ML estimates for real and hypothetical materials (not calculations).

| Crystal | Space group | Functional | Result |
|---|---|---|---|
| Ca₃GaAlGe₂ | Imm2 | ML-r²SCAN | bulk over shear modulus 1.34 |
| Ca3RhIn3Ge2 | P-62m | ML-r²SCAN | formation energy with spin-orbit coupling -0.64 eV/atom |